Estimates, from a fitted model

# ML-estimated fusion temperature [K]; ML-estimated ΔH_f [eV/atom]; ML-estimated bulk modulus B [GPa]; ML-estimated Young's modulus [GPa]; ML-estimated Debye temperature [kelvins]
KCr4FeO8 | 1960 -2.24 152 171 526
Br12Gd2I2K6Sr | 909 -2.07 16.8 20.1 148
TlLaSe2 | 1462 -1.58 35.7 51 171
YbSi2 (P4132) | 1516 -0.55 86 125 352
WCl4 | 610 -0.94 19.0 27.1 163
RbSr2Ta3O10 | 1917 -3.16 100 161 382
Tl2EuSnS4 | 1048 -0.98 27.9 34.4 162
Ge4Ir3 (R-3m) | 1502 -0.32 175 172 245
PBr4 | 312 -0.44 8.6 12.1 114
HgClC4N4 | 373 0.46 11.5 11.2 144
SrY2Te4 | 1674 -1.73 42.1 53 196
Gd2SiGe2O9 | 1727 -2.97 143 149 438
Ag4C | 1015 0.47 95 81 213
Lu2Fe17 | 1635 -0.06 130 180 367
PdC | 1426 0.23 170 158 352
NaZn4 | 763 -0.09 51 70 292
Y2TiCl10 | 654 -2.23 15.7 23.6 195
CeCd2 | 1211 -0.35 53 60 181
YbTaCl2O11 | 778 -1.27 39.8 60 291
BrCs2PdSe3 (F-43m) | 806 -0.98 14.8 18.4 128
Li2N | 1077 -0.51 51 103 689
Pt3B2 | 1463 -0.20 253 201 279
GdPd2 | 1701 -0.86 122 120 233
I2O7 | 465 -0.14 28.2 58 275